Task: estimate the ML-r2SCAN with HSE06 band edges result for a native B interstitial in huntite-type GdAl3(BO3)4 (remark: further charges may be stable).
Answer: transition level below conduction band (+1/0) 2.45 eV

Task: estimate the ML-hybrid DFT (HSE06) result for a Te-for-Bi substitution in Bi2Ge3O9 (space group P63/m, No. 176) (remark: further charges may be stable).
Answer: transition level below conduction band (+1/0) 1.68 eV